Estimates, from a fitted model

# ML-estimated thermal conductivity [W/mK]; ML-estimated Debye temperature [K]
Cd$_{0.44}$Be$_{0.56}$Te | 3.4 220
SrGe2Bi2 | 5.2 180
Ca8 Ge1 Sn3 | 1.0 270
Bi1 F1 O3 Pb1 Sr1 | 1.1 210
Nb1 Nd1 S4 (I4$_{1}$/amd, tetragonal) | 1.7 280
Eu3BTeO9 | 3.8 400
Ca1 O16 Si2 V4 Zn1 | 2.5 500
Co2 K4 Nb3 Se16 Tl9 | 0.35 140